Learned estimates of DFT results for real and hypothetical materials.

Q: What does ML-r2SCAN give for amorphous silicon magnesium oxide (Si₀.₆₄Mg₀.₃₆O₁.₆₄) (remark: a learned potential made the glass)?
A: The formation energy is -2.91 eV/atom.

Q: What does ML-HSE06 give for Rb₄Si₂Hg₆AsP₇ (space group #164)?
A: The estimated band gap is 0.76 eV.